Neural-network predictions:

- a-P20.1B8.3La3.5O68.1: ML-r2SCAN+rVV10 (remark: a learned potential made the glass) per-atom formation energy -2.5 eV/atom
- amorphous aluminum-selenium-sulfur (19 at.% Al, 67 at.% Se and 14 at.% S): ML-r2SCAN+rVV10 (remark: a learned potential made the glass) per-atom formation energy -0.3 eV/atom
- a-Al27.3Si6.1Zr4.5O62.1: ML-r2SCAN+rVV10 (remark: a learned potential made the glass) per-atom formation energy -3.2 eV/atom
- amorphous tungsten-germanium-selenium (46 at.% W, 25 at.% Ge and 29 at.% Se): ML-r2SCAN+rVV10 (remark: a learned potential made the glass) per-atom formation energy 0.1 eV/atom
- amorphous Ge19Se68Te13: ML-r2SCAN+rVV10 (remark: a learned potential made the glass) per-atom formation energy -0.1 eV/atom
- amorphous Nb52Ba48 oxide: ML-r2SCAN+rVV10 (remark: a learned potential made the glass) per-atom formation energy -3.1 eV/atom
- a-Si18.7Ge11.5Nb2.6O67.1: ML-r2SCAN+rVV10 (remark: a learned potential made the glass) per-atom formation energy -2.5 eV/atom
- amorphous Hf73Se22Ir5 oxide: ML-r2SCAN+rVV10 (remark: a learned potential made the glass) per-atom formation energy -3.1 eV/atom
- amorphous Fe65Ti35 oxide: ML-r2SCAN+rVV10 (remark: a learned potential made the glass) per-atom formation energy -2.6 eV/atom
- amorphous germanium-tellurium-selenium (57 at.% Ge, 9 at.% Te and 34 at.% Se): ML-r2SCAN+rVV10 (remark: a learned potential made the glass) per-atom formation energy 0.0 eV/atom
- amorphous Sn81Ca13Ga6 oxide: ML-r2SCAN+rVV10 (remark: a learned potential made the glass) per-atom formation energy -1.9 eV/atom
- a-SiN:H (56 at.% Si, 2 at.% N and 42 at.% H, mass density 1.900 g cm⁻³): ML-r2SCAN+rVV10 (remark: a learned potential made the glass) per-atom formation energy 0.1 eV/atom
- a-B24.1Zr16.1O42.4N17.3: ML-r2SCAN+rVV10 (remark: a learned potential made the glass) per-atom formation energy -2.4 eV/atom
- amorphous Al59La26Hf10Y5 oxynitride with 51% N: ML-r2SCAN+rVV10 (remark: a learned potential made the glass) per-atom formation energy -2.4 eV/atom
- amorphous Ti78Li22 oxide: ML-r2SCAN+rVV10 (remark: a learned potential made the glass) per-atom formation energy -3.2 eV/atom
- amorphous germanium-antimony-tellurium-selenium (24 at.% Ge, 27 at.% Sb, 34 at.% Te and 15 at.% Se): ML-r2SCAN+rVV10 (remark: a learned potential made the glass) per-atom formation energy 0.0 eV/atom